Estimates, from a fitted model

# ML-estimated highest phonon frequency [wavenumbers]; ML-estimated characteristic Debye temperature [K]
ordered Al0.75In0.25BO3 = 1355 750
Ag2MnGe2S6O = 622 230
H2PtBr6 = 1291 130
Al5AgSe8 = 418 250
Zn0.97Mg0.014Fe0.01Ca0.0058Ba0.0002CO3 = 1455 540
ordered LiSe0.5S1.5 = 441 300
HfMo2V3 = 321 310
LiTaSe2O7 = 953 330
ordered K0.5Cs1.5CuSbO4F [C2/m, No. 12] = 866 250
Hg2GeS4 = 406 190
Er2IrIn2 [C2/m] = 206 220
Cu2MgWO6 = 869 410
Ba0.89Ni0.11S = 281 240
ErSnGe = 211 260
K2Si16H8O2F2 = 1788 380
Ca3TeSe3Cl = 271 230
H11Ga10C2 = 2171 310
ordered K1.5Na0.5CrS4 = 519 220
Sr2CdWSe6 = 282 190
CrTeO4 = 807 480
As4Li2O11 [C2/m, No. 12] = 954 500
Ce3Ge4Rh0.06Pd2.94 = 237 260
GdDyGe = 186 250
Cs4YMn2AgBr12 = 213 140